Every entry in this file is a machine-learned estimate of what the listed functional would return, not a calculated or measured result. Some random noise has been added.

At the surrogate HSE06 level, the binding energy of the complex (energy released on pairing) for neutral defects for the copper–copper complex (Cu_Al–Cu_i) in theta-aluminum(III) oxide is 5.4 eV.
In surrogate HSE06, the binding energy (neutral defects, isolated defects minus complex) associated with interstitial Al next to interstitial Na in rutile TiO2 (P42/mnm) is 0.3 eV.
Within the surrogate HSE06 approximation, the E_bind (neutral pair from neutral constituents, energy released on pairing) for a S interstitial defect paired with a W interstitial defect in monoclinic HfO2 takes the value 3.7 eV.
Surrogate HSE06 predicts the binding energy (positive if they attract) (between neutral defects) for C on O's site next to Ni on In's site in bixbyite In2O3 (Ia-3) to be about 2.23 eV.
In this work, the binding energy for neutral defects (isolated defects minus complex) for the W(La)-Nᵢ associate in A-lanthanum oxide at the surrogate HSE06 level is 2.6 eV.
Based on surrogate HSE06, the E_bind (neutral defects, positive = bound) for Mo on C's site next to Sr on C's site in C (Fd-3m) is estimated at 2.7 eV.
The short answer is that the surrogate HSE06 binding energy (positive if they attract) (between neutral defects) for a defect pair of Si replacing O and Cl replacing O in α-tin(II) oxide (#129) is 0.8 eV.
For reference, the surrogate HSE06 E_bind (positive means attraction) for neutral defects for Cd on Be's site next to interstitial Au in wurtzite BeO (P63mc) is about 0.8 eV.
For the C-H pair (C_As–Hᵢ) in cubic boron arsenide, the binding energy (neutral pair from neutral constituents, > 0 is attractive) expected from surrogate HSE06 is about 2.8 eV.
With the surrogate HSE06 functional, the complex binding energy (positive if bound) for neutral defects for the Si-Sc pair (Si_O–Sc_Be) in wurtzite beryllium oxide works out to 4.2 eV.
For the pairing energy (positive if bound) for neutral pair from neutral constituents of a W–Ti defect pair (W_{Ga}–Tiᵢ) in GaN (gallium nitride), surrogate HSE06 yields 0.31 eV.
For the complex formed by Br incorporated on the O sublattice and a W interstitial defect in hexagonal lanthanum oxide, surrogate HSE06 gives the binding energy Eb (neutral pair from neutral constituents, energy released on pairing) as -0.9 eV.
This section concerns Cl on O's site next to interstitial S in rhombohedral LaAlO3 (R-3c), whose pair binding energy for neutral pair from neutral constituents (> 0 is attractive) in surrogate HSE06 is 3.0 eV.
The surrogate HSE06 number for the binding energy of the complex (neutral defects, positive = bound) of Ga on Cd's site next to In on Cd's site in zinc-blende CdTe (F-43m) is about 0.4 eV.
Surrogate HSE06 | a rhenium–sodium defect pair (Re_Si–Na_N) in sinoite (N₂OSi₂) | binding energy (positive if they attract) (between neutral defects) | 2.0 eV
